Machine-learning estimates for real and hypothetical materials (not first-principles results)

Compound; Method; Shortest distance across [Å]
monoclinic B4C (010) deposited on trigonal HfS2 (0001); ML-r²SCAN+rVV10; 1.89
fcc Rh (110) deposited on cubic NiAl (110); ML-r²SCAN+rVV10; 2.37
Cmc21 Si2N2O(110) on Fm-3m Cu(100), fit 3; ML-r²SCAN+rVV10; 1.95
Fm-3m TaC(100) on Fm-3m Li3Sb(110), fit 3; ML-r²SCAN+rVV10; 2.12
Pnma SrHfO3(001) on R-3m Bi2Se3(0001); ML-r²SCAN+rVV10; 2.96
Fm-3m Ag(111) on Cmc21 Bi2SiO5(110), fit 2; ML-r²SCAN+rVV10; 2.39
tetragonal CuGaSe2 (110) deposited on cubic LaN (100); ML-r²SCAN+rVV10; 1.88
cubic CoSi2 (111) deposited on β-ZrMo2O8 (20-1); ML-r²SCAN+rVV10; 1.67
hcp Os (0001) deposited on fcc Au (100), fit 2; ML-r²SCAN+rVV10; 2.70
tetragonal AgGaS2 (101) deposited on rhombohedral Bi2Te2S (0001); ML-r²SCAN+rVV10; 2.91
rock-salt ThP (100) deposited on tetragonal BaCu2O2 (001); ML-r²SCAN+rVV10; 2.16
cubic CdTe (100) deposited on monoclinic ScTaO4 (110); ML-r²SCAN+rVV10; 2.28
cubic CaS (100) deposited on cubic CoSi2 (111); ML-r²SCAN+rVV10; 2.35
orthorhombic perovskite NaMgF3 (001) deposited on trigonal BaMg2As2 (0001); ML-r²SCAN+rVV10; 1.99
pyroxene-type BiGaO3 (010) deposited on BaPtO3 (10-10) (P6_3/mmc); ML-r²SCAN+rVV10; 2.51
cubic Mo3Ge (100) deposited on cubic Si (111), fit 2; ML-r²SCAN+rVV10; 2.42
cubic CaO (100) deposited on D0a TaNi3 (010); ML-r²SCAN+rVV10; 1.94
tetragonal GeO2 (100) deposited on tetragonal BiOF (001); ML-r²SCAN+rVV10; 1.97
orthorhombic SrSi6N8 (010) deposited on tetragonal CuAlSe2 (101); ML-r²SCAN+rVV10; 1.82
cubic TiN (100) deposited on hexagonal BaAgSb (10-12); ML-r²SCAN+rVV10; 2.38
P63/mmc Ti(10-10) on P63/mmc Ru(10-10), fit 2; ML-r²SCAN+rVV10; 2.36
cubic CaO (100) deposited on monoclinic Ga2O3 (100); ML-r²SCAN+rVV10; 2.00
hexagonal Nb5N6 (10-10) deposited on orthorhombic Ca2Sn (100); ML-r²SCAN+rVV10; 2.33
hexagonal LiPd (0001) deposited on cubic Si (100); ML-r²SCAN+rVV10; 2.27
I-4 ZnGa2Se4(001) on P63/mmc Nb2GaC(0001); ML-r²SCAN+rVV10; 2.56
hexagonal MoTe2 (0001) deposited on trigonal GeO2 (10-10); ML-r²SCAN+rVV10; 2.79
Fm-3m Pd(111) on Fm-3m HfO2(111); ML-r²SCAN+rVV10; 2.14
β-PbF2 (110) deposited on palmierite-type Sr3V2O8 (0001), fit 2; ML-r²SCAN+rVV10; 2.41
half-Heusler LiZnN (110) deposited on cubic Rb2TeCl6 (110); ML-r²SCAN+rVV10; 2.31
cubic CdTe (110) deposited on bcc W (110), fit 3; ML-r²SCAN+rVV10; 2.71
monoclinic Al2O3 (100) deposited on cubic Nb3Sn (110); ML-r²SCAN+rVV10; 2.17
rhombohedral RbIO3 (11-20) deposited on monoclinic LaTaO4 (100); ML-r²SCAN+rVV10; 2.35